O11Sn4Sr4 (P1, No. 1); ML-r2SCAN; highest longitudinal phonon frequency at gamma: 713 cm-1
Ca3Fe2Ge3O12 (Ima2, No. 46); ML-r2SCAN+U; highest longitudinal phonon frequency at gamma: 820 cm-1